Sn(100) on top of β-silicon nitride-type Si<sub>3</sub>N<sub>4</sub>(10−10) was studied in ML-r2SCAN+rVV10 with HSE06 band edges, where its electron barrier equals 3.48 eV. Within ML-HSE06, Al on Cu's site in CuCrSnS3 (space group Cmce) (remark: further charges may be stable) is found to have a transition level above valence band (+1/0) of 1.06 eV. Within ML-r2SCAN, Bi in Pt at 550 K is found to have a free energy of segregation to grain boundaries of -0.72 eV. Within ML-r2SCAN, PrGaO<sub>3</sub> (praseodymium gallium oxide) (space group R-3c, No. 167) (at 300 K) is found to have an isotopically pure lattice thermal conductivity of 3.4 W/(m K). Within ML-r2SCAN+U, Fe<sub>2</sub>Cu<sub>5</sub>AgO<sub>11</sub> (iron copper silver oxide) (space group Pm, No. 6) is found to have a shear modulus of 51 GPa. Within ML-r2SCAN+rVV10 with HSE06 band edges, 1L α-In<sub>2</sub>Se<sub>3</sub> (octahedral In down) supported on Cd(0001) (remark: this method failed a lab check) is found to have an electron barrier of -0.57 eV. Within ML-r2SCAN, LiFe<sub>2</sub>Te<sub>2</sub>O<sub>7</sub>H (space group P2<sub>1</sub>/c, No. 14) is found to have a formation energy of -1.42 eV/atom. YIr deposited on BAs(110) was studied in ML-r2SCAN with HSE06 band edges (remark: this method failed a lab check), where its electron barrier equals 1.44 eV.